Machine-learned estimates follow: all values approximate what the named method would give, and none is a calculation or measurement. Some random noise has been added.

Surrogate HSE06 interstitial-to-cluster binding energy for Ge containing the Au_i defect attached to a single C4V defect (remark: all defects neutral): 3.8 eV.
The surrogate r2SCAN data give the segregation energy (best interface site versus semiconductor bulk, negative values favour pile-up) for a single As atom replacing Si at the plane of contact between amorphous HfO2 and Si(001) (remark: an idealized interface; a learned potential made the glass) as about -0.2 eV.
For the Ru interstitial and one Si atom in place of a host O atom on neighbouring sites in α-Al2O3, the pair binding strength (energy by which the neutral pair lies below its separate neutral constituents) expected from surrogate HSE06 is 5.6 eV.
For β-Si3N4 containing the Pd interstitial and Al at an interstitial site as nearest neighbours, we find the surrogate HSE06 binding energy (cost of moving the two defects far apart, all species neutral) to be 2.1 eV.
Method: surrogate HSE06; property: pair binding energy (energy of the isolated neutral defects minus that of the neutral pair); structure: the Au_i defect and a single Nb interstitial side by side in ZnTe (F-43m); value: 1.40 eV.
In surrogate r2SCAN+rVV10, the separation energy per unit area (after relaxation, impurity kept on the side that minimizes the energy) associated with an overlayer of CuAu(101) on Cu2O(111) (cuprite structure) with an amount of Cl equivalent to 0.62 ML at the buried interface (remark: this method failed a lab check: a work of adhesion's change between two substrates) is about 1.4 J/m2.
For the segregation energy per atom (most stable interface position minus a position inside the semiconductor) for one Na atom in an interstitial position where ScPt meets SiGe(001) (remark: an idealized interface), the surrogate r2SCAN value is -0.77 eV.
Result for the P-on-Si substitution at the interface of Gd3Si5 on Si(110) (remark: an idealized interface), surrogate r2SCAN level, segregation energy per atom (most stable interface position minus a position inside the semiconductor): -1.3 eV.
